Task: estimate the ML-DFT-r2SCAN result for LaAt3 (P2221).
Answer: shear modulus 8 GPa